1. monoclinic NaMg₂IO₆ (space group No. 14), (100) facet: ML-r2SCAN azimuthally averaged tensile surface stress -0.5 N/m